Ni38Fe34B23Zr5 metallic glass was studied in ML-r2SCAN (remark: a learned potential made the glass), where its density equals 7.70 g/cm³. Within ML-r2SCAN+rVV10, a-Te60Sb26Ge14 (remark: a learned potential made the glass) is found to have a density of 5.73 g/cm³. amorphous Hf55Al16Ga16Si13 oxide was studied in ML-r2SCAN+rVV10 (remark: a learned potential made the glass), where its density equals 7.07 g/cm³. Within ML-r2SCAN+rVV10, a-GeO2-Ta2O5-Al2O3 (molar ratio 87:10.2:2.8) (remark: a learned potential made the glass) is found to have a density of 4.43 g/cm³. Within ML-r2SCAN+rVV10, amorphous Ge31Te52Se17 (remark: a learned potential made the glass) is found to have a density of 5.12 g/cm³. amorphous Zr50Y27Hf23 oxide was studied in ML-r2SCAN+rVV10 (remark: a learned potential made the glass), where its density equals 6.36 g/cm³. Au46Hf42B12 metallic glass was studied in ML-r2SCAN (remark: a learned potential made the glass), where its density equals 14.91 g/cm³. a-Si0.49B0.37Al0.14O1.27N0.32 was studied in ML-r2SCAN+rVV10 (remark: a learned potential made the glass), where its density equals 2.27 g/cm³. Within ML-r2SCAN+rVV10, a-As58Si27S15 (remark: a learned potential made the glass) is found to have a density of 3.63 g/cm³. Within ML-r2SCAN+rVV10, amorphous Si47In41Hf12 oxide (remark: a learned potential made the glass) is found to have a density of 5.00 g/cm³. a-Se56Sn33Sb11 was studied in ML-r2SCAN+rVV10 (remark: a learned potential made the glass), where its density equals 5.37 g/cm³. Within ML-r2SCAN, Ti55Hf31Nb10Al4 metallic glass (remark: a learned potential made the glass) is found to have a density of 8.19 g/cm³. Within ML-r2SCAN, Fe56Zr22Co18Mo4 metallic glass (remark: a learned potential made the glass) is found to have a density of 7.69 g/cm³. Within ML-r2SCAN+rVV10, a-Si0.59Ca0.41O1.16N0.29 (remark: a learned potential made the glass) is found to have a density of 2.82 g/cm³. amorphous Zr46Bi40Ta14 oxide was studied in ML-r2SCAN+rVV10 (remark: a learned potential made the glass), where its density equals 7.20 g/cm³. Within ML-r2SCAN+rVV10, amorphous Si74Nb17Zr9 oxide (remark: a learned potential made the glass) is found to have a density of 2.78 g/cm³. Within ML-r2SCAN+rVV10, amorphous Y69Ta24Ba7 oxide (remark: a learned potential made the glass) is found to have a density of 6.08 g/cm³. Within ML-r2SCAN+rVV10, amorphous Ga27Ge27Ba46 (remark: a learned potential made the glass) is found to have a density of 4.94 g/cm³. Within ML-r2SCAN+rVV10, a-Ga2O3-SiO2-WO3 (molar ratio 47.1:29.4:23.5) (remark: a learned potential made the glass) is found to have a density of 4.62 g/cm³. Within ML-r2SCAN+rVV10, a-La2O3-ZrO2-Ta2O5 (molar ratio 41.4:43.8:14.8) (remark: a learned potential made the glass) is found to have a density of 6.48 g/cm³. a-W0.77B0.23O0.82N1.23 was studied in ML-r2SCAN+rVV10 (remark: a learned potential made the glass), where its density equals 7.68 g/cm³. Within ML-r2SCAN+rVV10, a-ZrO2-TiO2-ZnO (molar ratio 43:31:26) (remark: a learned potential made the glass) is found to have a density of 5.04 g/cm³. Within ML-r2SCAN+rVV10, a-Ge0.76Ba0.24O0.9N0.57 (remark: a learned potential made the glass) is found to have a density of 4.93 g/cm³. amorphous Ti63Mg19Si10Al8 oxide was studied in ML-r2SCAN+rVV10 (remark: a learned potential made the glass), where its density equals 3.58 g/cm³. a-Ga2O3-ZnO-SnO2-SiO2 (molar ratio 19.8:35.9:24:20.4) was studied in ML-r2SCAN+rVV10 (remark: a learned potential made the glass), where its density equals 5.09 g/cm³. Within ML-r2SCAN+rVV10, amorphous Ta50Nb27Zr23 oxide (remark: a learned potential made the glass) is found to have a density of 6.23 g/cm³. Within ML-r2SCAN+rVV10, a-Al0.84Hf0.16O0.98N0.4 (remark: a learned potential made the glass) is found to have a density of 4.52 g/cm³. Within ML-r2SCAN+rVV10, a-SnO2-In2O3-Ga2O3-ZnO (molar ratio 78.9:8.6:5.7:6.9) (remark: a learned potential made the glass) is found to have a density of 6.51 g/cm³. Within ML-r2SCAN+rVV10, a-Se76Na16Sb8 (remark: a learned potential made the glass) is found to have a density of 4.45 g/cm³. Co58B17Si13Zr12 metallic glass was studied in ML-r2SCAN (remark: a learned potential made the glass), where its density equals 7.49 g/cm³. a-Al40Te60 was studied in ML-r2SCAN+rVV10 (remark: a learned potential made the glass), where its density equals 4.60 g/cm³. Within ML-r2SCAN+rVV10, a-SnO2-ZnO-GeO2 (molar ratio 60:29:11) (remark: a learned potential made the glass) is found to have a density of 6.16 g/cm³.